non-crystalline tin lanthanum phosphorus aluminum oxide (La/(Sn+La+P+Al) = 0.25, P/(Sn+La+P+Al) = 0.24, Al/(Sn+La+P+Al) = 0.2) was studied in ML-r²SCAN (remark: a learned potential made the glass), where its static dielectric constant equals 12.6.
Sc₂MgSiN₄ [P2₁/m, No. 11] was studied in ML-r²SCAN (remark: without LO-TO splitting), where its highest zone-center phonon equals 858 cm-1.
Within ML-r²SCAN, Lu4Ge2W6C5 [C2/m] is found to have a predicted band gap of 0.00 eV.
TbFe6Al6 [Pmc21] was studied in ML-r²SCAN (remark: 4f levels left out), where its predicted band gap equals 0.00 eV.
B1 lanthanum bismuthide (100) on rhombohedral cadmium chloride (0001) was studied in ML-r²SCAN+rVV10 with HSE06 band edges (remark: this method failed a lab check), where its electron barrier equals 0.14 eV.
Within ML-r²SCAN, a (201)-oriented TePtS surface [P2₁3, No. 198] is found to have an adsorption energy of S by r2SCAN of 0.00 eV.
Within ML-r²SCAN on a learned potential's paths, diffusion of interstitial gold in intermetallic Au₂ZnAl [Cm, No. 8] (path: the easiest) is found to have a migration barrier of 0.20 eV.
LiAlSiS4 [C2221] was studied in ML-r²SCAN+rVV10, where its shear modulus equals 17.5 GPa.
Be₂PuSm₃SrI₈F₉ [P1̄, No. 2] was studied in ML-r²SCAN, where its formation energy equals -2.93 eV/atom.
a rhombohedral Ag₃AsSe₃(112̄0)/rhombohedral RbDyS₂(101̄1) junction, lattice match 3 was studied in ML-r²SCAN+rVV10 (remark: this method failed a lab check), where its work of separation equals 0.63 J/m².
non-crystalline In–As–Se (6 at.% In, 25 at.% As and 69 at.% Se) was studied in ML-r²SCAN with HSE06's shift (remark: a learned potential made the glass; this method failed a lab check), where its predicted Tauc gap equals 1.48 eV.
Within ML-r²SCAN, PdSiF6 [R-3] (remark: without LO-TO splitting) is found to have a highest zone-center phonon of 733 cm-1.
Within ML-r²SCAN, a-SiO₂/a-HfO₂ (oxide layer: 75% Ti + 25% Sc) (remark: a learned potential made the glass; this method failed a lab check; the HfO2 is largely crystalline) is found to have a threshold shift of -0.066 V.
Within ML-r²SCAN+rVV10, the (102) facet of silver aluminum sulfide AgAlS₂ [I4̄2d, No. 122] is found to have a surface energy of 0.74 J/m2.
Zn migration by the vacancy mechanism in Al2Zn2GeO7 [P1] (charge: 2, path: the easiest) was studied in ML-r²SCAN on a learned potential's paths, where its migration barrier equals 1.00 eV.
Within ML-r²SCAN+rVV10, K₄B₃C₆N₃ [I4mm, No. 107] is found to have a predicted band gap of 0.54 eV.